At the ML-HSE06 + SOC level, GaAsP (37.5% P)/MgS, coherently strained to (001)-oriented AlAs (remark: this method failed a lab check) shows an electron barrier from the first layer into the second of 0.37 eV.
At the ML-HSE06 + SOC level, InP/In<sub>0.1875</sub>Al<sub>0.8125</sub>As<sub>0.9375</sub>Sb<sub>0.0625</sub>, coherently strained to (001)-oriented InP (remark: this method failed a lab check) shows an electron barrier from the first layer into the second of 0.51 eV.
At the ML-HSE06 + SOC level, SiGe (40.625% Ge)/Ge, coherently strained to (110)-oriented Sn (remark: this method failed a lab check) shows an electron barrier from the first layer into the second of 0.02 eV.
According to ML-HSE06 + SOC, In0.4375Ga0.5625As0.6875P0.3125/In0.1875Ga0.8125As0.5625P0.4375 on GaAs(110) (remark: this method failed a lab check) has an electron barrier from the first layer into the second of 0.16 eV.
At the ML-HSE06 + SOC level, In<sub>0.4375</sub>Al<sub>0.5</sub>Ga<sub>0.0625</sub>As<sub>0.75</sub>Sb<sub>0.25</sub>/AlGaSb (75% Al), coherently strained to (001)-oriented ZnTe (remark: this method failed a lab check) shows an electron barrier from the first layer into the second of 0.67 eV.
According to ML-HSE06 + SOC, In0.875Al0.125P/In0.3125Al0.375Ga0.3125As0.6875Sb0.3125 on In0.875Ga0.125As(001) (remark: this method failed a lab check) has an electron barrier from the first layer into the second of 0.05 eV.
At the ML-HSE06 + SOC level, AlGaAs (12.5% Al)/In<sub>0.125</sub>Al<sub>0.3125</sub>Ga<sub>0.5625</sub>P, coherently strained to (001)-oriented GaAs (remark: this method failed a lab check) shows an electron barrier from the first layer into the second of -0.03 eV.
At the ML-HSE06 + SOC level, Al0.25Ga0.75N/In0.0625Al0.1875Ga0.75N on Mg0.1875Zn0.8125O(0001) (remark: this method failed a lab check) shows an electron barrier from the first layer into the second of -0.21 eV.
According to ML-HSE06 + SOC, Al0.5625Ga0.4375As/In0.625Ga0.375As on GaAs(001) (remark: this method failed a lab check) has an electron barrier from the first layer into the second of -0.83 eV.
At the ML-HSE06 + SOC level, AlGaAs (50% Al)/AlAs, coherently strained to (110)-oriented InAs (remark: this method failed a lab check) shows an electron barrier from the first layer into the second of 0.32 eV.
At the ML-HSE06 + SOC level, CdMgS (6.25% Cd)/GaAs<sub>0.0625</sub>P<sub>0.4375</sub>Sb<sub>0.5</sub>, coherently strained to (110)-oriented GaAs (remark: this method failed a lab check) shows an electron barrier from the first layer into the second of -0.28 eV.
At the ML-HSE06 + SOC level, Al0.5Ga0.5P/AlAs0.125P0.875 on In0.8125Ga0.1875As0.3125P0.6875(110) (remark: this method failed a lab check) shows an electron barrier from the first layer into the second of -0.02 eV.
According to ML-HSE06 + SOC, In0.375Al0.125Ga0.5As0.9375P0.0625/Al0.25Ga0.75As0.75Sb0.25 on GaAs(001) (remark: this method failed a lab check) has an electron barrier from the first layer into the second of 0.40 eV.
According to ML-HSE06 + SOC, Si/Hg0.3125Zn0.6875S on Ge(110) (remark: this method failed a lab check) has an electron barrier from the first layer into the second of -0.24 eV.
According to ML-HSE06 + SOC, Si/Si0.875Ge0.125 on In0.125Ga0.875As(110) (remark: this method failed a lab check) has an electron barrier from the first layer into the second of 0.07 eV.
At the ML-HSE06 + SOC level, InAlN (37.5% In)/In<sub>0.3125</sub>Al<sub>0.1875</sub>Ga<sub>0.5</sub>N, coherently strained to (0001)-oriented AlN (remark: this method failed a lab check) shows an electron barrier from the first layer into the second of -0.19 eV.